Calculated results with some random noise added

| formula | space group | case | functional | result |
|---|---|---|---|---|
| bixbyite Y2O3 | - | nearest-neighbour configuration of a single Si atom replacing Y and F substituting for O | approximate HSE06 | transition level below conduction band (-1/-2) 0.09 eV |
| α-Al2O3 | R-3c | Ge_Al-O_i complex | approximate HSE06 | transition level below conduction band (+1/-1) 4.58 eV |
| HfZrO4 | Pc | one N atom in place of a host O atom next to Y substituting for Hf, an ordered alloy | approximate HSE06 | ε(+3/+2) measured down from the conduction band edge 4.27 eV |
| monoclinic ZrO2 | - | F occupying one O site and Ga occupying one Zr site side by side | approximate HSE06 | CBM-referenced depth of ε(+1/0) 4.89 eV |